Machine-learning estimates (not calculations):

Hf0.71Lu0.29O1.855 glass by ML-r2SCAN+rVV10 (remark: a learned potential made the glass) => bond length (mean) 2.145 Å
Hf0.62Y0.29In0.09O1.81 glass by ML-r2SCAN+rVV10 (remark: a learned potential made the glass) => bond length (mean) 2.172 Å
Zr0.96Y0.04O1.98 glass by ML-r2SCAN+rVV10 (remark: a learned potential made the glass) => bond length (mean) 2.141 Å
Si0.74Li0.16Y0.1O1.71 glass by ML-r2SCAN+rVV10 (remark: a learned potential made the glass) => bond length (mean) 1.766 Å
non-crystalline Co0.68Ni0.24Hf0.08 by ML-r2SCAN (remark: a learned potential made the glass) => bond length (mean) 2.543 Å
amorphous Cu93Si7 oxide by ML-r2SCAN+rVV10 (remark: a learned potential made the glass) => bond length (mean) 2.054 Å
non-crystalline Co0.56Fe0.36Y0.08 by ML-r2SCAN (remark: a learned potential made the glass) => bond length (mean) 2.628 Å
amorphous Si68Hf22Fe10 oxide by ML-r2SCAN+rVV10 (remark: a learned potential made the glass) => bond length (mean) 1.785 Å
Sn0.57In0.31Al0.12O1.785 glass by ML-r2SCAN+rVV10 (remark: a learned potential made the glass) => bond length (mean) 2.071 Å
amorphous Fe63Si37 oxide by ML-r2SCAN+rVV10 (remark: a learned potential made the glass) => bond length (mean) 1.862 Å
calcium silicon oxynitride glass (Si/(Ca+Si) = 0.45, N/(N+O) = 0.18) by ML-r2SCAN+rVV10 (remark: a learned potential made the glass) => bond length (mean) 2.152 Å
Ti0.72Ge0.28O2 glass by ML-r2SCAN+rVV10 (remark: a learned potential made the glass) => bond length (mean) 1.887 Å